Estimates for ideal, clean interfaces

With ML-estimated r2SCAN+rVV10, we obtain for trigonal HfSe2 (0001) covered by orthorhombic Ca3SiO (110) an interfacial work of separation of 0.95 J/m2. Calculations on CsCl-type HoHg (110) covered by orthorhombic Y4C5 (010) with ML-estimated r2SCAN+rVV10 yield an interfacial work of separation of 2.39 J/m2. Calculations on Fd-3m HfW2(100) on I-4 ZnAl2Se4(100) with ML-estimated r2SCAN+rVV10 (remark: this method failed a lab check: work of separation) yield an interfacial work of separation of 2.71 J/m2. Calculations on trigonal CdAs2O6 (10-10) covered by cubic LaCd (100) with ML-estimated r2SCAN+rVV10 (remark: this method failed a lab check: work of separation) yield an interfacial work of separation of 5.04 J/m2. With ML-estimated r2SCAN+rVV10, we obtain for orthorhombic PtO2 (100) covered by ZrSi2-type HfGe2 (010) (remark: this method failed a lab check: work of separation) an interfacial work of separation of 4.83 J/m2. With ML-estimated r2SCAN+rVV10, we obtain for Pm-3n Nb3Te(110) on Pnma GaO2H(100) (remark: this method failed a lab check: work of separation) an interfacial work of separation of 1.62 J/m2. With ML-estimated r2SCAN+rVV10, we obtain for palmierite-type Ba3P2O8 (01-15) covered by hexagonal WS2 (0001) an interfacial work of separation of 0.35 J/m2. With ML-estimated r2SCAN+rVV10, we obtain for rhombohedral Sb (0001) covered by tetragonal Hf5Te4 (100) an interfacial work of separation of 0.39 J/m2. Calculations on cubic PtAl (111) covered by hexagonal La (0001) with ML-estimated r2SCAN+rVV10 yield an interfacial work of separation of 3.57 J/m2. With ML-estimated r2SCAN+rVV10, we obtain for orthorhombic Ag3AsS4 (010) covered by cubic HfC (100) (remark: this method failed a lab check: work of separation) an interfacial work of separation of 1.27 J/m2. Calculations on hexagonal Nb3Se4 (10-10) covered by monoclinic Nb2Se3 (10-1) with ML-estimated r2SCAN+rVV10 yield an interfacial work of separation of 1.57 J/m2. With ML-estimated r2SCAN+rVV10, we obtain for Pm-3m Fe4N(110) on C2/c Cu6Sn5(001) an interfacial work of separation of 3.14 J/m2.